- crystalline Ir$_{3}$HfN$_{4}$ deposited on amorphous Al$_{2}$O$_{3}$: ML-r²SCAN (remark: a learned potential made the glass) unrelaxed work of separation 1.39 J m⁻²
- crystalline RhTa deposited on amorphous SiO$_{2}$: ML-r²SCAN (remark: a learned potential made the glass) unrelaxed work of separation 2.05 J m⁻²
- CdNi deposited on amorphous ZrO$_{2}$: ML-r²SCAN (remark: a learned potential made the glass) unrelaxed work of separation 0.67 J m⁻²
- crystalline RuTc deposited on amorphous ZrO$_{2}$: ML-r²SCAN (remark: a learned potential made the glass) unrelaxed work of separation 2.07 J m⁻²
- Os$_{3}$Sr deposited on amorphous HfO$_{2}$: ML-r²SCAN (remark: a learned potential made the glass) unrelaxed work of separation 2.26 J m⁻²
- MnSi$_{3}$ deposited on amorphous Al$_{2}$O$_{3}$, interfacial oxygen 2 nm⁻²: ML-r²SCAN (remark: a learned potential made the glass) unrelaxed work of separation 1.88 J m⁻²
- MoTa on amorphous Al2O3 with 7 O/nm² between them: ML-r²SCAN (remark: a learned potential made the glass) unrelaxed work of separation 2.02 J m⁻²
- RuTa on amorphous ZrO2: ML-r²SCAN (remark: a learned potential made the glass) unrelaxed work of separation 3.29 J m⁻²
- crystalline RuTi on amorphous ZrO2 with 2 O/nm² between them: ML-r²SCAN (remark: a learned potential made the glass) unrelaxed work of separation 4.11 J m⁻²
- crystalline HfTaN2 on amorphous HfO2 with 7 O/nm² between them: ML-r²SCAN (remark: a learned potential made the glass) unrelaxed work of separation 5.05 J m⁻²
- crystalline Cr3V on amorphous HfO2 with 2 O/nm² between them: ML-r²SCAN (remark: a learned potential made the glass) unrelaxed work of separation 3.27 J m⁻²
- crystalline MoNb deposited on amorphous SiO$_{2}$: ML-r²SCAN (remark: a learned potential made the glass) unrelaxed work of separation 1.92 J m⁻²